Estimates for ideal, clean interfaces

Calculations on a film of Sn(100) on Cu2HgSiTe4(103) with ML-estimated r²SCAN+rVV10 (remark: this method failed a lab check: work of separation) yield a work of separation of 0.65 J m⁻². With ML-estimated r²SCAN+rVV10, we obtain for Fm-3m CoSi2(110) on Pnma Ru2Si(100) a work of separation of 4.5 J m⁻². With ML-estimated r²SCAN+rVV10, we obtain for a film of Mo3Si(100) on HoMg(110) a work of separation of 3.06 J m⁻². Calculations on a film of YH2(111) on CuSbS2(001) with ML-estimated r²SCAN+rVV10 (remark: this method failed a lab check: work of separation) yield a work of separation of 2.07 J m⁻². With ML-estimated r²SCAN+rVV10, we obtain for a film of Pt(100) on RhTe(10-10) a work of separation of 2.41 J m⁻². With ML-estimated r²SCAN+rVV10, we obtain for a film of hexagonal C(0001) on TmTl(111) a work of separation of 1.06 J m⁻². With ML-estimated r²SCAN+rVV10, we obtain for R-3m Bi(01-15) on R-3m HgIn(11-20) a work of separation of 0.77 J m⁻². With ML-estimated r²SCAN+rVV10, we obtain for a film of HfRu(100) on Fe(110) a work of separation of 4.36 J m⁻². Calculations on a film of ZnGa2Te4(001) on NaRhO2(10-14) with ML-estimated r²SCAN+rVV10 yield a work of separation of 1.17 J m⁻². Calculations on a film of SrS(100) on SnSe(111) (Cmcm) with ML-estimated r²SCAN+rVV10 yield a work of separation of 0.46 J m⁻². With ML-estimated r²SCAN+rVV10, we obtain for a film of Ti6O(10-10) on Au(111) a work of separation of 4.15 J m⁻². With ML-estimated r²SCAN+rVV10, we obtain for P4/mmm MnIr(110) on P42/mnm IrO2(110) a work of separation of 3.47 J m⁻². Calculations on a film of FePd(101) on Pd3Te2(010) with ML-estimated r²SCAN+rVV10 yield a work of separation of 2.31 J m⁻². Calculations on a film of Nb21S8(100) on In(001) with ML-estimated r²SCAN+rVV10 yield a work of separation of 2.24 J m⁻². Calculations on a film of β-MoTe2(001) on PbS(111) with ML-estimated r²SCAN+rVV10 (remark: this method failed a lab check: work of separation) yield a work of separation of 0.3 J m⁻². Calculations on a film of TiC(100) on Cu3TaS4(100) with ML-estimated r²SCAN+rVV10 (remark: this method failed a lab check: work of separation) yield a work of separation of 0.81 J m⁻². Calculations on a film of BiOBr(001) on WS2(0001) with ML-estimated r²SCAN+rVV10 yield a work of separation of 0.27 J m⁻². With ML-estimated r²SCAN+rVV10, we obtain for a film of Ti3B4(001) on Mo2N(100) a work of separation of 3.56 J m⁻². Calculations on a film of MnPt(101) on Sc2Si2O7(110) with ML-estimated r²SCAN+rVV10 (remark: this method failed a lab check: work of separation) yield a work of separation of 0.91 J m⁻². Calculations on a film of trigonal Pr2O3(0001) on La2Pd2O5(100) with ML-estimated r²SCAN+rVV10 yield a work of separation of 1.32 J m⁻². Calculations on a film of ZrTe(11-20) on LiTaO3(11-20) with ML-estimated r²SCAN+rVV10 (remark: this method failed a lab check: work of separation) yield a work of separation of 1.32 J m⁻². With ML-estimated r²SCAN+rVV10, we obtain for a film of ScB2(10-11) on TiRu(110) a work of separation of 4.46 J m⁻². With ML-estimated r²SCAN+rVV10, we obtain for a film of Ni(100) on WO3(001) (remark: this method failed a lab check: work of separation) a work of separation of 1.16 J m⁻². With ML-estimated r²SCAN+rVV10, we obtain for a film of BaMoO3(111) on ScAlN2(100) [wurtzite (11-20)] (remark: this method failed a lab check: work of separation) a work of separation of 2.21 J m⁻². Calculations on Fd-3m Bi2Ru2O7(110) on Pm-3m TiRe(110) with ML-estimated r²SCAN+rVV10 yield a work of separation of 4.17 J m⁻². With ML-estimated r²SCAN+rVV10, we obtain for Fm-3m ZrB12(100) on P63/mmc Tc(0001) a work of separation of 4.46 J m⁻². Calculations on R-3c Zr3O(10-11) on Pnnm CuSe2(010) with ML-estimated r²SCAN+rVV10 yield a work of separation of 4.33 J m⁻². Calculations on a film of CrSb(10-10) on Ni3P(110) with ML-estimated r²SCAN+rVV10 yield a work of separation of 1.9 J m⁻². With ML-estimated r²SCAN+rVV10, we obtain for a film of HfTe2(0001) on Cu3TaTe4(110) (remark: this method failed a lab check: work of separation) a work of separation of 0.31 J m⁻². Calculations on a film of HfMo2(110) on ScB12(110) with ML-estimated r²SCAN+rVV10 yield a work of separation of 6.41 J m⁻². Calculations on a film of HoMg(110) on Hf2Ge(112) with ML-estimated r²SCAN+rVV10 yield a work of separation of 2.66 J m⁻². With ML-estimated r²SCAN+rVV10, we obtain for a film of Co2FeAl(111) on FeSn(0001) a work of separation of 4.22 J m⁻².